| Formula | Space group | System | Method | Remark | Result |
|---|---|---|---|---|---|
| Ir(111) [Fm-3m] grown on BiVO4(010) [C2/c] | - | - | ML-r²SCAN+rVV10 | this method failed a lab check | work per unit area to separate the interface into two free surfaces 1.36 J/m^2 |
| Y4Hf2Nb3Rh3 | P-3m1 | - | ML-r2SCAN | - | electrical resistivity at 300 K 64 μΩ·cm |
| ScHfNi2 | Fm-3m | - | ML-r2SCAN | - | electrical resistivity at 300 K 19.1 μΩ·cm |
| F-43m NbFeSb(100) on Cc Cu2GeS3(010) | - | - | ML-r²SCAN+rVV10 with HSE06 band edges | - | valence band offset Ev(NbFeSb) − Ev(Cu2GeS3) -0.20 eV |
| Bi(0001)/Fe2P-structured Pd2Si(11−21) | - | - | ML-r²SCAN+rVV10 | this method failed a lab check | reversible work per unit area to separate the interface into two free surfaces 1.12 J/m^2 |
| Cs3KRb2H6S6 | R32 | at 300 K | ML-r²SCAN+rVV10 | - | lattice thermal conductivity κl in the absence of isotopic disorder 0.53 W/(m·K) |
| Mg(10-10)/ML h-BN | - | - | ML-r²SCAN+rVV10 | - | unrelaxed interfacial cleavage energy 0.20 J/m^2 |
| Fr4KVWO4F8 | Pmm2 | - | ML-r²SCAN+rVV10 | - | bulk elastic modulus 31.2 GPa |
| Zn5Ge4Ta2O18 | R-3 | O–Zn antisite pair, charge: 0 | ML-r2SCAN | - | energy required to interchange two atoms on nearby lattice sites 5.88 eV |
| glassy SiAlOxNy (Si:Al = 93:7, O:N = 82:18) | - | - | ML-HSE06 | a learned potential made the glass | predicted Eg including tail states 5.09 eV |
| VZn8GaRh10 | Cm | - | ML-r2SCAN | - | Drude plasma frequency 4.07 eV |
| ScAl3(100) [Pm-3m] contact to RbF(100) [Fm-3m], lattice match 2 | - | - | ML-r²SCAN+rVV10 with HSE06 band edges | this method failed a lab check | φBn 0.80 eV |
| Si0.0625Ge0.9375/Si0.28125Ge0.71875 heterostructure grown on Si(001) | - | - | ML-HSE06 with spin–orbit coupling | this method failed a lab check | valence band offset Ev(Si0.0625Ge0.9375) − Ev(Si0.28125Ge0.71875) 0.23 eV |
| CaHg2F6 | P42/mnm | - | ML-r²SCAN+U | - | E_form -2.48 eV atom⁻¹ |
| CdS0.4375Se0.5625/Al0.9375Ga0.0625Sb heterostructure grown on Zn0.375Cd0.625Se(001) | - | - | ML-HSE06 with spin–orbit coupling | this method failed a lab check | valence band offset Ev(CdS0.4375Se0.5625) − Ev(Al0.9375Ga0.0625Sb) -1.53 eV |
| BAlSb2 | I-42d | Al_{i} | ML-HSE06 | further charges may be stable | trap level Et − Ev (0/+) 1.08 eV |
| Ca2TeSe | Pmmn | Te_{i}, growth conditions giving the lowest defect formation energy | ML-r²SCAN+rVV10 with HSE06 band edges | further charges may be stable | defect formation energy E^f for a mid-gap Fermi level 2.45 eV |
| Cu2SiSe3 | Cc | Cr_{Si} | ML-DD-RSH-CAM | further charges may be stable | trap level Et − Ev (0/+) 0.01 eV |
| Sr3Ga4B2 | C2/m | - | ML-r²SCAN+rVV10 | - | shear modulus 39.4 GPa |
| La2Re | R-3m | (0001) surface plane | ML-r2SCAN | - | meta-GGA (r2SCAN) adsorption energy for *F -2.90 eV |
| In0.25Ga0.75P0.3125Sb0.6875/In0.25Al0.75As0.5625Sb0.4375 on GaSb(001) | - | - | ML-HSE06 with spin–orbit coupling | this method failed a lab check | valence band offset Ev(In0.25Ga0.75P0.3125Sb0.6875) − Ev(In0.25Al0.75As0.5625Sb0.4375) 0.41 eV |
| V3Ir5 | Ibam | (011) surface plane | ML-r2SCAN | - | surface energy per unit area 2.85 J/m^2 |
| glassy Al0.97Sr0.03O1.485 | - | - | ML-r²SCAN+rVV10 | a learned potential made the glass | density 3.22 g/cm^3 |
| Al8CdHgP8Se2 | I4/mmm | - | ML-r²SCAN+rVV10 | - | predicted VBM–CBM gap 0.98 eV |
| Ge3Se4 | R-3m | neutral Se vacancy, Se-rich | ML-r2SCAN | - | energy of formation 0.98 eV |
| Sr2TeSe | R-3m | temperature: 300 K | ML-r²SCAN+rVV10 | - | lattice thermal conductivity κl in the absence of isotopic disorder 7.0 W/(m·K) |
| TaB2 on InGaP2(110) | - | - | ML-r2SCAN | - | interface energy per unit area 1.09 J/m^2 |
| amorphous Ga72Mg28 oxide | - | - | ML-HSE06 | a learned potential made the glass | predicted Eg including tail states 4.17 eV |
| ScGeSbO6 | P321 | - | ML-HSE06 | - | predicted VBM–CBM gap 5.01 eV |
| BaB6O4N4 | C2/c | temperature: 300 | ML-r2SCAN | - | lattice contribution to the thermal conductivity at 300 K (directional average, single isotope per element, r2SCAN + BTE) 9.7 W/(m·K) |
| glassy Ti0.49Hf0.38Si0.13O2 | - | - | ML-r2SCAN | a learned potential made the glass | low-frequency dielectric constant 19.5 |
| Ca2In | Pnma | - | ML-r2SCAN | - | predicted VBM–CBM gap 0.00 eV |